Surrogate-model predictions

- hexagonal K<sub>3</sub>Bi(0001)/orthorhombic InS(010) interface: ML-predicted r²SCAN+rVV10 work of separation 0.68 J/m²
- cubic Ta(110)/hexagonal LaGa<sub>2</sub>(0001) interface: ML-predicted r²SCAN+rVV10 work of separation 3.61 J/m²
- tetragonal In(110)/cubic ScRh<sub>3</sub>(111) interface: ML-predicted r²SCAN+rVV10 work of separation 2.87 J/m²
- cubic HoRh(110)/tetragonal AgAlTe<sub>2</sub>(101) interface: ML-predicted r²SCAN+rVV10 (remark: this method failed a lab check: work of separation) work of separation 1.64 J/m²
- Y-terminated YB<sub>2</sub>(11−21)/TiN(001) interface: ML-predicted r²SCAN+rVV10 (remark: this method has passed no lab check, and failed one on pairs that react) work of separation 1.24 J/m²
- tetragonal W<sub>2</sub>B(001)/cubic Rh(110) interface: ML-predicted r²SCAN+rVV10 work of separation 5.88 J/m²
- hexagonal YSi<sub>2</sub>(10-11)/hexagonal Ti<sub>2</sub>AlN(0001) interface: ML-predicted r²SCAN+rVV10 work of separation 3.59 J/m²
- orthorhombic FeAl<sub>3</sub>Si<sub>2</sub>(001)/hexagonal V<sub>2</sub>GaC(0001) interface: ML-predicted r²SCAN+rVV10 work of separation 4.09 J/m²